Learned estimates of DFT results for known or invented materials (not calculations):

When LaAgZnS3 [P21/m] is calculated with ML-r2SCAN+rVV10, the electron effective mass is 0.6 mₑ.
When a lanthanum (111) coating on tin dioxide (100) is calculated with ML-r2SCAN+rVV10 with HSE06 band edges, the n-type Schottky barrier is -0.6 eV.
We ran ML-DFT-r2SCAN on RuSSe [Fdd2] and found that its hole mass is 1.1 mₑ.
When N on O's site in YBS3O12 [C2/c] is calculated with ML-r2SCAN with HSE06 band edges (remark: further charges may be stable), the E(1+/0) - E_VBM is 1.2 eV.
We ran ML-DFT-HSE06 on antisite S on the Be sublattice in magnesium beryllium sulfide MgBe3S4 [P-43m] (remark: further charges may be stable) and found that its E(1+/0) - E_VBM is 1.1 eV.
When amorphous As53S41Ga6 is calculated with ML-r2SCAN+D3 (remark: a learned potential made the glass), the energy of formation is -0.1 eV atom⁻¹.
We ran ML-RPBE on the (0001) face of TiCu3 intermetallic [P6_3/mmc] and found that its E_ads(O) from RPBE is -1.6 eV.
We ran ML-DFT-r2SCAN on the (1 0 5) face of LaIr2Zn2 intermetallic [I4/mmm] and found that its surface energy is 1.4 J m⁻².
When La3RhSn [Amm2] is calculated with ML-DFT-r2SCAN, the unscreened plasma frequency is 2.1 eV.
We ran ML-r2SCAN+rVV10 on the (110) surface of LuOI [P4/nmm] and found that its E_vac − E_VBM is 5.9 eV.
When the (3 1 -1) face of lithium magnesium uranium sulfide Li2Mg2US6 [C2/m] (from the bulk band edges) is calculated with ML-DFT-HSE06, the E_vac − E_VBM is 6.6 eV.
When a fcc aluminum (100)/cubic carbon (110) junction, fit 3 is calculated with ML-r2SCAN+rVV10 (remark: this method failed a lab check), the interface separation energy is 4.2 J m⁻².
When the junction between GaP0.1875Sb0.8125 and In0.3125Ga0.6875Sb, coherently strained to (110)-oriented GaSb is calculated with ML-HSE06+SOC (remark: this method failed a lab check), the ΔEv (GaP0.1875Sb0.8125 relative to In0.3125Ga0.6875Sb) is -0.2 eV.
When 1L bismuth oxybromide contacted by scandium (10-10) is calculated with ML-r2SCAN+rVV10, the unrelaxed separation energy per unit area is 2.2 J m⁻².
When SeO3 [Im-3] is calculated with ML-DFT-r2SCAN, the formation enthalpy is -0.3 eV atom⁻¹.
When amorphous GaGeTeSe (atomic ratio Ga:Ge:Te:Se = 11:6:65:18) is calculated with ML-r2SCAN with HSE06's shift (remark: a learned potential made the glass; this method failed a lab check), the predicted Tauc gap is 0.7 eV.
When Mg3Zr4Al2Zn intermetallic [P2] is calculated with ML-DFT-r2SCAN, the predicted band gap is 0.0 eV.
We ran ML-r2SCAN, quasi-harmonic to first order on Hf8Ti3Pd5Al12 intermetallic [P6mm] and found that its mean linear thermal expansion coefficient at 300 K from r2SCAN is 9 ×10⁻⁶ K⁻¹.
We ran ML-r2SCAN+rVV10 on Bi5GeSe5 [Cm] and found that its unscreened plasma frequency is 2.9 eV.
When LaSc15O24 [P-62m] is calculated with ML-DFT-r2SCAN, the modulus of elasticity in shear is 78 GPa.
When the (011) surface of LaW4Mo2N9 [Amm2] is calculated with ML-RPBE, the E_ads(O) from RPBE is -1.4 eV.
We ran ML-DFT-r2SCAN on ScNi2Ga on ZnSe(001) and found that its interfacial energy is -0.4 J m⁻².
We ran ML-r2SCAN with HSE06 band edges on antisite Zn on the P sublattice in barium zinc phosphide BaZn2P2 [P-3m1] (remark: further charges may be stable) and found that its E(1+/0) - E_VBM is 0.6 eV.
We ran ML-r2SCAN with hybrid band edges on the samarium oxide/3C-SiC interface (remark: a learned potential made the glass; this method failed a lab check; 4f levels left out) and found that its conduction-band offset ΔEc (barrier for electrons) is 2.5 eV.